Estimated by a model fitted to DFT

Pm-3m YAg(100) on P-1 HfZrO4(001) [baddeleyite (001)] by ML-r²SCAN+rVV10 (remark: this method failed a lab check: work of separation) => separation work 3.2 J m⁻²
TiAl(101)/TiAl-terminated antiperovskite-structured Ti3AlC(111) interface by ML-r²SCAN+rVV10 (remark: this method has passed no lab check, and failed one on pairs that react) => ideal work of separation (W_sep) 3.98 J m⁻²
Au(110)/SrHfO3(001) by ML-r²SCAN+rVV10 (remark: this method failed a lab check: work of separation) => separation work 1.15 J m⁻²
Cmcm YSi(010) on Fm-3m Co(100) by ML-r²SCAN+rVV10 => separation work 2.34 J m⁻²
Y5Si3(0001)/FeNi(101) by ML-r²SCAN+rVV10 => separation work 3.1 J m⁻²
Pb(001)/ZrO2(−111) (baddeleyite type) interface by ML-r²SCAN+rVV10 (remark: this method failed a lab check: a work of adhesion's change between two substrates) => ideal work of separation (W_sep) 0.45 J m⁻²
V3S(100)/YF3(010) by ML-r²SCAN+rVV10 (remark: this method failed a lab check: work of separation) => separation work 0.85 J m⁻²
Cu(111)/PdSb2(100) by ML-r²SCAN+rVV10 => separation work 1.88 J m⁻²
Fm-3m Cu(110) on P42/nmc ZrO2(100) by ML-r²SCAN+rVV10 (remark: this method failed a lab check: work of separation) => separation work 1.85 J m⁻²
Bi2O2Te(103)/CsCl(110) by ML-r²SCAN+rVV10 => separation work 0.36 J m⁻²
InSb(110)/CaHBr(001) by ML-r²SCAN+rVV10 => separation work 0.16 J m⁻²
P63/mmc WSe2(0001) on Pn-3m Cu2O(110) by ML-r²SCAN+rVV10 => separation work 0.81 J m⁻²
Ru(10-10)/KN3(112) by ML-r²SCAN+rVV10 (remark: this method failed a lab check: work of separation) => separation work 1 J m⁻²
Cr5B3(112)/TiTc(100) by ML-r²SCAN+rVV10 => separation work 5.74 J m⁻²
Sr(001) on Mo2C(111) (ζ-Fe2N structure) by ML-r²SCAN+rVV10 (remark: this method has passed no lab check, and failed one on pairs that react) => ideal work of separation (W_sep) 1.92 J m⁻²
Mo(110)/YB12(110) by ML-r²SCAN+rVV10 => separation work 5.18 J m⁻²